Surrogate-model predictions

estimated r2SCAN+rVV10 gives BP(110)/Ag2O(110) a work of separation of 3.1 J/m².
estimated r2SCAN+rVV10 gives YNiSb(100)/CuInTe2(001) a work of separation of 1.7 J/m².